The Pd–Mn antisite pair in tetragonal HfMn7BP7Pd40 [I41/a] (charge: 0) was studied in ML-r²SCAN, where its energy to exchange two nearby atoms equals 0.59 eV. rhombohedral YCrO2(10-14) [R-3m] was studied in ML-r²SCAN, where its adsorption energy of H by r2SCAN equals -0.45 eV.